Properties predicted by machine learning (not calculations):

* CaHfN2 (No. 166): ML-r²SCAN r2SCAN electronic dielectric constant 8
* Cs2SnF4 (No. 139): ML-r²SCAN high-frequency dielectric constant ε∞ 2.8
* Pr2Zn(RuO4)2(TeO3)2 (No. 2): ML-r²SCAN high-frequency dielectric constant ε∞ 5.5
* BaTiSiF10 (P1): ML-r²SCAN r2SCAN electronic dielectric constant 2.2